crystal & theory & n-type Schottky barrier height [eV] \\
\hline
CuPd(110) bonded to Sr-terminated SrHfO$_3$(010) & ML-r2SCAN+rVV10 with HSE06 band edges & 3.0 \\